SrAgInSn2 (space group No. 107) by ML-DFT (r2SCAN) => reflectance dip wavelength 536 nm
ZrCu5 (space group No. 65) by ML-DFT (r2SCAN) => reflectance dip wavelength 530 nm
Ti2BSn3 (space group No. 38) by ML-DFT (r2SCAN) => reflectance dip wavelength 482 nm
LiZr4S8 (space group No. 12) by ML-DFT (r2SCAN) => reflectance dip wavelength 478 nm
ScZnMn (space group No. 194) by ML-DFT (r2SCAN) => reflectance dip wavelength 431 nm
BaZn2HfRh (space group No. 123) by ML-DFT (r2SCAN) => reflectance dip wavelength 558 nm
CaAg5Sn2 (space group Immm) by ML-DFT (r2SCAN) => reflectance dip wavelength 474 nm
Sc4Pd2BrZn (space group No. 166) by ML-DFT (r2SCAN) => reflectance dip wavelength 452 nm
Pt3Sn2Bi (space group No. 63) by ML-DFT (r2SCAN) => reflectance dip wavelength 452 nm
IrCu2VP (space group No. 44) by ML-DFT (r2SCAN) => reflectance dip wavelength 527 nm
ZnAu8 (space group No. 139) by ML-DFT (r2SCAN) => reflectance dip wavelength 469 nm
SrMn5Ga3Ge5 (space group No. 139) by ML-DFT (r2SCAN) => reflectance dip wavelength 490 nm
LuZr2Rh2 (space group No. 139) by ML-DFT (r2SCAN) => reflectance dip wavelength 455 nm
Se2Au3Ga4Al (space group P-4m2) by ML-DFT (r2SCAN) => reflectance dip wavelength 530 nm
CaLi3O4 (space group No. 223) by ML-DFT (r2SCAN) => reflectance dip wavelength 515 nm
Ir3ZnGa2 (space group P4/mmm) by ML-DFT (r2SCAN) => reflectance dip wavelength 616 nm
InMoTe2 (space group P63/mmc) by ML-r²SCAN+rVV10 => reflectance dip wavelength 642 nm
LaAgNiC2 (space group No. 119) by ML-DFT (r2SCAN) => reflectance dip wavelength 618 nm
Au4Ni2Hg3 (space group No. 55) by ML-DFT (r2SCAN) => reflectance dip wavelength 506 nm
VTe (space group Pnma) by ML-r²SCAN+rVV10 => reflectance dip wavelength 566 nm
Pt5InSn (space group No. 123) by ML-DFT (r2SCAN) => reflectance dip wavelength 585 nm
ScMgCd14 (space group No. 123) by ML-DFT (r2SCAN) => reflectance dip wavelength 504 nm
La4Ni4Bi3Sb5 (space group No. 115) by ML-r²SCAN+rVV10 => reflectance dip wavelength 475 nm
Y2ScZn3 (space group No. 123) by ML-DFT (r2SCAN) => reflectance dip wavelength 437 nm